Estimates, from a fitted model

# ML-estimated volume per atom V₀ [Å³]; ML-estimated shear modulus [GPa]; ML-estimated linear thermal expansion coefficient [10⁻⁶/K]
HfTlPd = 19.29 49 11.8
AlH6O4F = 8.26 21 20.0
K2SiCdSe4 = 27.7 13 26.2
BiHSF10 = 13.81 9 25.9
Cs6InTe4F = 43.4 7.0 31.0
CaAl2Cl6O = 24.6 10 22.5
Lu2Ni3Ti6 = 17.24 40 10.8
K2NaBSe3 = 29.0 7.3 29.8
SmH3CSeO7 = 11.32 21 20.3
HoZn4N3O10 = 12.33 25 17.6
KDySe2 [R-3m] = 28.7 25 16.3
Ti-W compound Ti2W = 16.60 46 7.3
Ba-Tl compound BaTl = 37.3 13 22.1
AgTeH6O6F = 9.97 13 22.4
H9C3SeLiBr2 = 12.72 6.1 32.9
Eu2Au3Ge4 = 20.8 29 15.9